* Ca3MnN3 (P63/m): ML-r²SCAN vibrational free energy (100 K) 55.4 meV/atom
* Ba$_{5}$AgFe$_{4}$ (No. 123): ML-r²SCAN interband ε2 (2 eV) 12.4